- Ta7SnTe14Pd2 (P-3m1): ML-r²SCAN+rVV10 bulk modulus B 47.1 GPa
- Cs4FCl3 (Im-3m, cubic): ML-r²SCAN+rVV10 bulk modulus B 19.3 GPa